Provenance: each value below was estimated by a machine-learned model emulating the named method, and none was calculated or measured. Some random noise has been added.

Checked the ML-HSE06 binding energy (neutral pair relative to its separate neutral parts, positive if bound) for the nearest-neighbour pair of one Si atom in place of a host B atom and a single Se atom replacing N in BN (P63/mmc) and got 2.0 eV.
If ML-HSE06 is used for a single Sn atom replacing N immediately neighbouring the Sb_O substitutional defect in Si2N2O (Cmc21), the resulting binding energy (energy released when two neutral defects form a neutral pair) is about 1.87 eV.
For the first-neighbour pair formed by an extra C atom between lattice sites and one Te atom in place of a host P atom in zinc-blende InP, we find the ML-HSE06 pair binding strength (energy by which the neutral pair lies below its separate neutral constituents) to be 1.0 eV.
In the case of a defect pair in ZrO2 (P21/c) with an interstitial F atom next to a single Ba atom replacing Zr, the pair binding energy (neutral charge states, negative if unbound) from ML-HSE06 is 0.5 eV.
Modelling the W vacancy and a single Pd interstitial on neighbouring sites in WSe2 (P63/mmc) with ML-HSE06, one finds that the defect binding energy (pair and separate parts all uncharged, positive means bound) is 3.0 eV.
Estimated pair binding strength (energy by which the neutral pair lies below its separate neutral constituents) for an extra C atom between lattice sites with a vacancy on the Sb sublattice as its nearest neighbour in zinc-blende GaSb (ML-HSE06): 3.8 eV.
When the nearest-neighbour pair of an interstitial Cr atom and O occupying one As site in GaAs (F-43m) is treated with ML-HSE06, the neutral binding energy (referenced to the two isolated neutral defects, positive if pairing is favoured) is about 1.4 eV.
The value we adopt for the ML-HSE06 binding energy (cost of moving the two defects far apart, all species neutral) of ZnSe (F-43m) containing an extra Ni atom between lattice sites and the Pt_i defect as nearest neighbours is 1.3 eV.
In this work, the pairwise binding energy for the Li_Sc substitutional defect in the first coordination shell of substitutional Cl on the O site in Sc2O3 (remark: all defects neutral) at the ML-HSE06 level is 5.94 eV.
We report the ML-HSE06 defect binding energy (pair and separate parts all uncharged, positive means bound) for a defect pair in quartz-type GeO2 with Na occupying one Ge site next to the Cr_Ge substitutional defect as 2.7 eV.
ML-HSE06 | a complex of Re occupying one Al site and Bi occupying one Al site at nearest-neighbour separation in θ-Al2O3 | neutral complex binding energy | 0.8 eV
